{"compound": "spinel Li2MgMn3O8", "method": "ML-DFT (r2SCAN)", "D_calc [g cm⁻³]": 4.05}